Calculated results with some random noise added

With approximate HSE06, we obtain for a N substitutional on O neighboring a Sr substitutional on Hf in ferroelectric orthorhombic HfO2 (remark: the host may rearrange around N_O–Sr_Hf(+5); N_O–Sr_Hf(+5) may not be converged; the host may rearrange around N_O–Sr_Hf(+3)) a transition level above valence band (+5/+3) of 0.96 eV.